crystalline Ti$_{3}$Hf on a-HfO$_{2}$ by ML-r²SCAN (remark: a learned potential made the glass) → unrelaxed work of adhesion 4.38 J m⁻²
Sc$_{3}$Mn on a-Al$_{2}$O$_{3}$ by ML-r²SCAN (remark: a learned potential made the glass) → unrelaxed work of adhesion 4.02 J m⁻²
largely disordered Zr$_{3}$W on a-HfO$_{2}$ by ML-r²SCAN (remark: a learned potential made the glass) → unrelaxed work of adhesion 3.86 J m⁻²
ScW on amorphous ZrO2 by ML-r²SCAN (remark: a learned potential made the glass) → unrelaxed work of adhesion 4.34 J m⁻²
CuSi on amorphous ZrO2 with 4.5 O/nm² between them by ML-r²SCAN (remark: a learned potential made the glass) → unrelaxed work of adhesion 3.15 J m⁻²
Nb$_{3}$Ca on a-SiO$_{2}$ by ML-r²SCAN (remark: a learned potential made the glass) → unrelaxed work of adhesion 2.39 J m⁻²
Au$_{3}$La on a-HfSiO$_{4}$, with 2 O/nm² at the interface by ML-r²SCAN (remark: a learned potential made the glass) → unrelaxed work of adhesion 1.90 J m⁻²
crystalline Ti3AlC4 on amorphous Al2O3 by ML-r²SCAN (remark: a learned potential made the glass) → unrelaxed work of adhesion 3.15 J m⁻²
Sn3Pb on amorphous SiO2 by ML-r²SCAN (remark: a learned potential made the glass) → unrelaxed work of adhesion 0.06 J m⁻²
PtNb on a-SiO$_{2}$ by ML-r²SCAN (remark: a learned potential made the glass) → unrelaxed work of adhesion 1.32 J m⁻²
Cd3Tc on amorphous HfSiO4 by ML-r²SCAN (remark: a learned potential made the glass) → unrelaxed work of adhesion 0.37 J m⁻²
Sr$_{3}$Ir on a-ZrO$_{2}$ by ML-r²SCAN (remark: a learned potential made the glass) → unrelaxed work of adhesion 2.72 J m⁻²
PtTi on a-HfO$_{2}$, with 2 O/nm² at the interface by ML-r²SCAN (remark: a learned potential made the glass) → unrelaxed work of adhesion 3.75 J m⁻²
NbTa on a-HfO$_{2}$, with 7 O/nm² at the interface by ML-r²SCAN (remark: a learned potential made the glass) → unrelaxed work of adhesion 3.03 J m⁻²
Ru$_{3}$Fe on a-HfSiO$_{4}$ by ML-r²SCAN (remark: a learned potential made the glass) → unrelaxed work of adhesion 1.13 J m⁻²
CdPt on a-ZrO$_{2}$ by ML-r²SCAN (remark: a learned potential made the glass) → unrelaxed work of adhesion 1.10 J m⁻²
LaSr on amorphous SiO2 by ML-r²SCAN (remark: a learned potential made the glass) → unrelaxed work of adhesion 3.03 J m⁻²
crystalline V$_{3}$Hf on a-Al$_{2}$O$_{3}$ by ML-r²SCAN (remark: a learned potential made the glass) → unrelaxed work of adhesion 3.93 J m⁻²
crystalline Ba$_{3}$NbN$_{4}$ on a-HfO$_{2}$, with 7 O/nm² at the interface by ML-r²SCAN (remark: a learned potential made the glass) → unrelaxed work of adhesion 2.88 J m⁻²
crystalline Ir$_{3}$Cu on a-HfO$_{2}$, with 7 O/nm² at the interface by ML-r²SCAN (remark: a learned potential made the glass) → unrelaxed work of adhesion 1.74 J m⁻²
crystalline Ir$_{3}$Zr on a-SiO$_{2}$ by ML-r²SCAN (remark: a learned potential made the glass) → unrelaxed work of adhesion 1.79 J m⁻²
CuMo on a-Al$_{2}$O$_{3}$ by ML-r²SCAN (remark: a learned potential made the glass) → unrelaxed work of adhesion 1.36 J m⁻²
Ba$_{3}$In on a-SiO$_{2}$ by ML-r²SCAN (remark: a learned potential made the glass) → unrelaxed work of adhesion 2.64 J m⁻²
crystalline Nb3ScN4 on amorphous ZrO2 by ML-r²SCAN (remark: a learned potential made the glass) → unrelaxed work of adhesion 2.13 J m⁻²